## NiMnAl<sub>2</sub>O<sub>6</sub>(10-17) surface in R3, rhombohedral, from the bulk band edges
ML-HSE06 hybrid DFT results
ionization energy: 7.95 eV

## DyGd2O4Br in P4/mmm, (001) surface, from the bulk band edges
ML-HSE06 hybrid DFT results
remark: 4f levels left out
ionization energy: 7.80 eV

## Na<sub>3</sub>MnF<sub>5</sub>(111) surface in I4/mcm, tetragonal, from the bulk band edges
ML-HSE06 hybrid DFT results
ionization energy: 6.06 eV

## K3PO4 in P213, (111) surface, from the bulk band edges
ML-r2SCAN+U results
ionization energy: 4.11 eV

## SrZn(CO<sub>3</sub>)<sub>2</sub>(10-14) surface in R-3, rhombohedral, from the bulk band edges
ML-HSE06 hybrid DFT results
ionization energy: 7.34 eV

## Fe<sub>2</sub>GeBi<sub>2</sub>PbO<sub>10</sub>(301) surface in I4/mcm, tetragonal, from the bulk band edges
ML-r2SCAN+U results
ionization energy: 6.54 eV

## Li<sub>3</sub>LaP<sub>2</sub>(01-12) surface in P-3m1, trigonal, from the bulk band edges
ML-HSE06 hybrid DFT results
ionization energy: 4.05 eV

## RbCdF3 in Pm-3m, (111) surface, from the bulk band edges
ML-r2SCAN+U results
ionization energy: 6.65 eV